Machine-learning estimates, not calculations

ML-r2SCAN+rVV10 run on film of Fd-3m ScNi₂(110) on F-43m BeS(110) (remark: this method failed a lab check: work of separation) finished: interfacial work of separation = 1.81 J/m²
ML-r2SCAN+rVV10 run on film of P6₃/mmc Ta₂AlC(0001) on I-4 InPS₄(100) (remark: this method failed a lab check: work of separation) finished: interfacial work of separation = 2.61 J/m²
ML-r2SCAN+rVV10 run on Sc(0001)/MoO₂(−101) (tugarinovite structure) (remark: this method has passed no lab check, and failed one on pairs that react) finished: interfacial work of separation = 3.96 J/m²
ML-r2SCAN+rVV10 run on Ca(111)/MgAl₂O₄(001) (spinel structure) (remark: this method failed a lab check: a work of adhesion's change between two substrates) finished: interfacial work of separation = 0.59 J/m²